amorphous Si0.49Al0.26Hf0.25O1.87
functional: ML-r2SCAN with HSE06's shift
remark: a learned potential made the glass; this method failed a lab check
predicted optical band gap (Tauc): 6.15 eV

amorphous Ge0.74Si0.2Te0.06O2
functional: ML-r2SCAN with HSE06's shift
remark: a learned potential made the glass; this method failed a lab check
predicted optical band gap (Tauc): 4.98 eV

amorphous Al0.54K0.27Si0.16Sr0.03O1.295
functional: ML-r2SCAN with HSE06's shift
remark: a learned potential made the glass; this method failed a lab check
predicted optical band gap (Tauc): 5.39 eV

amorphous La0.52Al0.28Hf0.2O1.6
functional: ML-r2SCAN with HSE06's shift
remark: a learned potential made the glass; this method failed a lab check
predicted optical band gap (Tauc): 5.52 eV

amorphous Si0.7P0.17Ca0.13O1.955
functional: ML-r2SCAN with HSE06's shift
remark: a learned potential made the glass; this method failed a lab check
predicted optical band gap (Tauc): 7.27 eV

amorphous Ge0.58Sb0.08Se0.34
functional: ML-r2SCAN with HSE06's shift
remark: a learned potential made the glass; this method failed a lab check
predicted optical band gap (Tauc): 0.50 eV

amorphous SiTiOxNy (Si:Ti = 80:20, O:N = 65:35)
functional: ML-r2SCAN with HSE06's shift
remark: a learned potential made the glass; this method failed a lab check
predicted optical band gap (Tauc): 3.62 eV

amorphous Si83Lu13Na4 oxide
functional: ML-r2SCAN with HSE06's shift
remark: a learned potential made the glass; this method failed a lab check
predicted optical band gap (Tauc): 6.71 eV

amorphous BSiOxNy (B:Si = 59:41, O:N = 87:13)
functional: ML-r2SCAN with HSE06's shift
remark: a learned potential made the glass; this method failed a lab check
predicted optical band gap (Tauc): 5.95 eV

amorphous La53Al47 oxide
functional: ML-r2SCAN with HSE06's shift
remark: a learned potential made the glass; this method failed a lab check
predicted optical band gap (Tauc): 5.58 eV

amorphous Sr0.87Mg0.13O
functional: ML-r2SCAN with HSE06's shift
remark: a learned potential made the glass; this method failed a lab check
predicted optical band gap (Tauc): 3.69 eV

amorphous Ta0.9W0.1O2.55
functional: ML-r2SCAN with HSE06's shift
remark: a learned potential made the glass; this method failed a lab check
predicted optical band gap (Tauc): 4.39 eV

amorphous As0.45Sb0.33Te0.22
functional: ML-r2SCAN with HSE06's shift
remark: a learned potential made the glass; this method failed a lab check
predicted optical band gap (Tauc): 0.41 eV

amorphous Sn0.82Ga0.18O1.91
functional: ML-r2SCAN with HSE06's shift
remark: a learned potential made the glass; this method failed a lab check
predicted optical band gap (Tauc): 2.26 eV

amorphous La0.62Hf0.27P0.11O1.745
functional: ML-r2SCAN with HSE06's shift
remark: a learned potential made the glass; this method failed a lab check
predicted optical band gap (Tauc): 5.43 eV

amorphous W0.34Al0.33Si0.33O2.175
functional: ML-r2SCAN with HSE06's shift
remark: a learned potential made the glass; this method failed a lab check
predicted optical band gap (Tauc): 4.47 eV

amorphous Hf0.72La0.17Bi0.11O1.86
functional: ML-r2SCAN with HSE06's shift
remark: a learned potential made the glass; this method failed a lab check
predicted optical band gap (Tauc): 4.47 eV

amorphous Sr0.45La0.35Zr0.12Al0.08O1.335
functional: ML-r2SCAN with HSE06's shift
remark: a learned potential made the glass; this method failed a lab check
predicted optical band gap (Tauc): 4.77 eV

amorphous In0.53Ge0.21W0.13Sn0.13O1.865
functional: ML-r2SCAN with HSE06's shift
remark: a learned potential made the glass; this method failed a lab check
predicted optical band gap (Tauc): 3.25 eV

amorphous Al0.69B0.28Zr0.03O1.515
functional: ML-r2SCAN with HSE06's shift
remark: a learned potential made the glass; this method failed a lab check
predicted optical band gap (Tauc): 5.88 eV

amorphous Ta87In13 oxide
functional: ML-r2SCAN with HSE06's shift
remark: a learned potential made the glass; this method failed a lab check
predicted optical band gap (Tauc): 4.62 eV

amorphous P0.41Zn0.35Ge0.17Mg0.07O1.785
functional: ML-r2SCAN with HSE06's shift
remark: a learned potential made the glass; this method failed a lab check
predicted optical band gap (Tauc): 4.90 eV

amorphous Si59W15B15Ca11 oxide
functional: ML-r2SCAN with HSE06's shift
remark: a learned potential made the glass; this method failed a lab check
predicted optical band gap (Tauc): 4.81 eV

amorphous Hf0.56Mg0.44O1.56
functional: ML-r2SCAN with HSE06's shift
remark: a learned potential made the glass; this method failed a lab check
predicted optical band gap (Tauc): 5.58 eV

amorphous W0.51Si0.28Na0.21O2.195
functional: ML-r2SCAN with HSE06's shift
remark: a learned potential made the glass; this method failed a lab check
predicted optical band gap (Tauc): 4.37 eV

amorphous BaNaMgOxNy (Ba:Na:Mg = 51:31:18, O:N = 86:14)
functional: ML-r2SCAN with HSE06's shift
remark: a learned potential made the glass; this method failed a lab check
predicted optical band gap (Tauc): 2.65 eV

amorphous Ge0.89Ba0.08Zr0.03O1.92
functional: ML-r2SCAN with HSE06's shift
remark: a learned potential made the glass; this method failed a lab check
predicted optical band gap (Tauc): 4.65 eV

amorphous SiBAlZrOxNy (Si:B:Al:Zr = 61:19:15:5, O:N = 78:22)
functional: ML-r2SCAN with HSE06's shift
remark: a learned potential made the glass; this method failed a lab check
predicted optical band gap (Tauc): 4.86 eV

amorphous Ti66P34 oxide
functional: ML-r2SCAN with HSE06's shift
remark: a learned potential made the glass; this method failed a lab check
predicted optical band gap (Tauc): 4.16 eV

amorphous Sn0.05Ge0.5Si0.15Te0.3
functional: ML-r2SCAN with HSE06's shift
remark: a learned potential made the glass; this method failed a lab check
predicted optical band gap (Tauc): 0.44 eV

amorphous Si55Cu27Mg10B8 oxynitride with 60% N
functional: ML-r2SCAN with HSE06's shift
remark: a learned potential made the glass; this method failed a lab check
predicted optical band gap (Tauc): 3.92 eV

amorphous GaGeOxNy (Ga:Ge = 85:15, O:N = 34:66)
functional: ML-r2SCAN with HSE06's shift
remark: a learned potential made the glass; this method failed a lab check
predicted optical band gap (Tauc): 2.73 eV